LiBaGaAs2 (C2/m, monoclinic); ML-r²SCAN+rVV10; shear modulus of elasticity: 28.7 GPa
CaAl2O4 (monocalcium aluminate) (P2_1/m, monoclinic); ML-DFT-PBEsol; shear modulus of elasticity: 93 GPa
PdZn2 (I4/mmm, tetragonal); ML-DFT (r2SCAN); shear modulus of elasticity: 41.2 GPa
Ca2Mn(PO4)2 (P2_1/c, monoclinic); ML-r²SCAN+U; shear modulus of elasticity: 33.0 GPa